amorphous Hf95B5 oxynitride with 39% N; ML-r²SCAN+rVV10 (remark: a learned potential made the glass); E: 162 GPa
amorphous (In2O3)0.461(Ga2O3)0.278(SiO2)0.261; ML-r²SCAN+rVV10 (remark: a learned potential made the glass); E: 102 GPa
amorphous Ge26Te33S41 (at.%); ML-r²SCAN+rVV10 (remark: a learned potential made the glass); E: 18 GPa
amorphous Ga44Se56 (at.%); ML-r²SCAN+rVV10 (remark: a learned potential made the glass); E: 42 GPa
amorphous Cu58N42; ML-r²SCAN (remark: a learned potential made the glass; the modulus is about 15% above a fully relaxed glass's); E: 60 GPa
amorphous Hf37Al34Zr18La11 oxide; ML-r²SCAN+rVV10 (remark: a learned potential made the glass); E: 135 GPa
amorphous Si69Ca21Y10 oxide; ML-r²SCAN+rVV10 (remark: a learned potential made the glass); E: 71 GPa
amorphous Al37Ge24S39 (at.%); ML-r²SCAN+rVV10 (remark: a learned potential made the glass); E: 70 GPa
amorphous (SiO2)0.601(B2O3)0.224(Na2O)0.175; ML-r²SCAN+rVV10 (remark: a learned potential made the glass); E: 43 GPa
amorphous Fe39Co37Zr6B18 (at.%); ML-r²SCAN (remark: a learned potential made the glass; the modulus is about 15% above a fully relaxed glass's); E: 166 GPa
amorphous Ni75W25; ML-r²SCAN (remark: a learned potential made the glass; the modulus is about 15% above a fully relaxed glass's); E: 160 GPa
amorphous (ZrO2)0.806(Al2O3)0.075(ZnO)0.118; ML-r²SCAN+rVV10 (remark: a learned potential made the glass); E: 138 GPa